Estimates, from a fitted model

Each compound, then its ML-estimated band gap E_g [electronvolts]
K2ZnAs4O12: 4.49
CeMnB5O10: 3.87
LiGaGeSe4 [I-42d]: 2.44
SnV0.99As0.01O5P: 1.67
TaCu3Se3.98O0.02: 2.37
LiGa5S8 [Fd-3m]: 2.88
Sm4InSbS9: 2.05
SrNaPSe4: 2.69
Na7Er7Zr3Se20: 1.82
BaPr2Se4: 2.13
LiAu(IO3)4 [P1]: 2.69
As4Cd5Li2: 0.39
Ca2MgTeO6: 4.30
Zn0.02Cd0.98S: 2.45
KEu0.97Nd0.03W2O8 [C2/c]: 3.99
BaNd2Te4: 1.43
VCoO3 [Pnma]: 1.33
Ga2Ag2Bi2S3Cl8: 2.30
KDyMo3O8 [R-3]: 1.28
ScCrS2 [P3m1]: 0.80
CuGa0.18In0.82Te2: 1.05
Cu2CdGeS1.89Se2.11: 1.68
Al2Te0.8S0.2Se2: 2.79
AgTa2GaSe10: 1.31
CoFe(AlO3)2 [R3c]: 2.13
Ag2W0.3S0.7O4: 3.27
Mg(ScTe2)2: 1.22
Mg0.22Mn0.78SnN2 [Pna21]: 1.59
TbMg0.3Mn0.7O3: 1.77
Y0.01Lu0.99F3: 9.97
V0.75Nb0.25MoS4: 0.99
AgErO2: 3.57